# A fitted model's guesses for possibly hypothetical materials

We ran ML-r2SCAN on KTlBiF6 (Cmmm) and found that its n<sub>max</sub> − n<sub>min</sub> is 0.07.

When V<sub>O</sub> in zinc metatitanate (R3c) (at the defect's most favorable μ limit) is calculated with ML-r²SCAN with HSE06 band edges (remark: further charges may be stable), the E<sub>f</sub>(q = -1, E<sub>F</sub> = E<sub>VBM</sub>) is 6.4 eV.

We ran ML-r2SCAN on Mg<sub>2</sub>Ni<sub>3</sub>Al (P6<sub>3</sub>/mmc) and found that its ω<sub>p</sub>,min is 3.5 eV.

When Ho<sub>2</sub>NiRu<sub>2</sub> (Immm) is calculated with ML-r2SCAN, the heat of formation with spin-orbit effects included is -0.4 eV/atom.

When Sr<sub>2</sub>PaS<sub>4</sub> (Pbam) is calculated with ML-r²SCAN+rVV10, the longitudinal acoustic velocity is 4.5 km s⁻¹.

We ran ML-r2SCAN on Cs2YGaHg4F18 (Cmmm) and found that its worst-axis resistivity scaling figure of merit ρ<sub>0</sub> × λ is 300 ×10⁻¹⁶ Ω m².

We ran ML-r²SCAN+rVV10 on amorphous Si<sub>63</sub>C<sub>37</sub> (2.944 g/cc) (remark: a learned potential made the glass; the potential biases the coordination) and found that its mean coordination number (MCN) is 4.

When Ba<sub>2</sub>ScInS<sub>5</sub> (Cmc2<sub>1</sub>) is calculated with ML-r²SCAN+SOC, the hole-band spin splitting is 0.1 meV.

When CsVAs<sub>2</sub>O<sub>7</sub> (C2) is calculated with ML-r2SCAN, the transverse sound velocity is 2.8 km s⁻¹.

We ran ML-r²SCAN shifted to the HSE06 gap on KBa2AcF8 (I-4m2) and found that its direct optical absorption onset E<sub>onset</sub> at 10 μm⁻¹ is 9.5 eV.

We ran ML-r²SCAN+U on MgNiMo2O8 (P1) (at 300 K) and found that its frequency at which the normalised accumulated lattice thermal conductivity reaches 50% is 57 cm⁻¹.

When V<sub>4</sub>Fe<sub>3</sub>Ru<sub>2</sub> (P-3m1) is calculated with ML-r2SCAN, the cohesive energy of the solid is 5.2 eV/atom.

When V<sub>2</sub>GaSn<sub>3</sub> (P6<sub>3</sub>/mmc) is calculated with ML-r2SCAN, the stiffness matrix element C<sub>33</sub> is 160 GPa.

When Ti3Ga4Se (I-4m2) is calculated with ML-r2SCAN, the cohesive energy of the solid is 4.1 eV/atom.

When francium oxide (R-3m) is calculated with ML-r2SCAN, the n<sub>max</sub> − n<sub>min</sub> is 0.05.

When Mg<sub>4</sub>Be<sub>6</sub>Ga<sub>5</sub>Ag<sub>5</sub>Se<sub>12</sub>O<sub>8</sub> (P2<sub>1</sub>/c) is calculated with ML-r²SCAN+rVV10 and r²SCAN, the average LO phonon energy is 38 meV.